Estimated by a model fitted to DFT

[surrogate r²SCAN+rVV10] Fm-3m VH2(110) on Pm-3m FeCo(110): work of separation per unit area = 4.05 J/m²
[surrogate r²SCAN+rVV10] TiO2(100) [P4_2/mnm] on TiS2(0001): work of separation per unit area = 0.25 J/m²
[surrogate r²SCAN+rVV10] NiAs(10-10) on CaZnF4(001) (remark: this method failed a lab check: work of separation): work of separation per unit area = 0.27 J/m²
[surrogate r²SCAN+rVV10] I4/m Nb4N5(100) on Immm Nb3B4(001): work of separation per unit area = 3.12 J/m²
[surrogate r²SCAN+rVV10] Ca2Si(100) on BaMg2Sb2(10-11): work of separation per unit area = 1 J/m²
[surrogate r²SCAN+rVV10] TmIn3(111) on PbO(100) (remark: this method failed a lab check: work of separation): work of separation per unit area = 0.53 J/m²
[surrogate r²SCAN+rVV10] Fm-3m Ni(100) on P2/c ScTaO4(010) (remark: this method failed a lab check: work of separation): work of separation per unit area = 1.53 J/m²
[surrogate r²SCAN+rVV10] K(110) on Hf3Te2(001): work of separation per unit area = 0.56 J/m²
[surrogate r²SCAN+rVV10] Ni3Sn4(20-1) on SrF2(111) (remark: this method failed a lab check: work of separation): work of separation per unit area = 0.37 J/m²
[surrogate r²SCAN+rVV10] Ta5B6(010) on Cu3PSe4(110) (remark: this method failed a lab check: work of separation): work of separation per unit area = 2.31 J/m²
[surrogate r²SCAN+rVV10] Mg(10-11) on AgGaSe2(101) (remark: this method failed a lab check: work of separation): work of separation per unit area = 1.19 J/m²
[surrogate r²SCAN+rVV10] HfTe2(0001) on Cs2S3(110) (remark: this method failed a lab check: work of separation): work of separation per unit area = 0.26 J/m²